By comparison, the ML-estimated modulus of rigidity of Zr4RhC3 (zirconium rhodium carbide) is 140 GPa. By comparison, the ML-estimated modulus of rigidity of Gd3FeO6 (gadolinium iron oxide) is 58 GPa. By comparison, the ML-estimated modulus of rigidity of Mg2Si0.4312Ge0.0088Sn0.55Bi0.01 (Fm-3m) is 39 GPa. By comparison, the ML-estimated modulus of rigidity of the Ca-Gd-Bi compound Ca3.61Gd0.39Bi3 is 24 GPa.